Neural-network predictions for real and hypothetical materials.

amorphous titanium hafnium oxide (Hf/(Ti+Hf) = 0.19) by ML-DFT (r2SCAN) (remark: a learned potential made the glass) -> low-frequency dielectric constant 28.7
Mo2Se3S (P-6m2), neutral Se vacancy, Se-rich by ML-r2SCAN+rVV10 -> ΔE<sub>f</sub> 2.80 eV
amorphous lanthanum silicon tantalum oxynitride (La<sub>0.65</sub>Si<sub>0.27</sub>Ta<sub>0.08</sub>O<sub>1.447</sub>N<sub>0.179</sub>) by ML-DFT (r2SCAN) (remark: a learned potential made the glass) -> energy of formation (E<sub>form</sub>) -3.22 eV per atom
In0.1875Al0.8125P/In0.375Al0.625As0.6875P0.3125 on InP(001) by ML-HSE06 + spin-orbit coupling (remark: this method failed a lab check) -> conduction band offset ΔE<sub>c</sub> (positive if lower in In<sub>0.1875</sub>Al<sub>0.8125</sub>P) 0.38 eV
bilayer of IrS<sub>3</sub> by ML-r2SCAN+rVV10 (remark: this method failed a lab check) -> energy per unit area required to separate the layers 0.497 J/m^2
AgNaRb<sub>2</sub>Te<sub>2</sub> (Ibam) by ML-r2SCAN+rVV10 -> m<sub>h</sub> 1.24 m_0
amorphous Ta64Zr27Hf9 by ML-DFT (r2SCAN) (remark: a learned potential made the glass) -> density 13.01 g cm⁻³
Cs<sub>2</sub>Er<sub>2</sub>MoO<sub>12</sub>As<sub>2</sub> (P2<sub>1</sub>2<sub>1</sub>2<sub>1</sub>) by ML-PBE0 -> high-frequency relative permittivity 2.70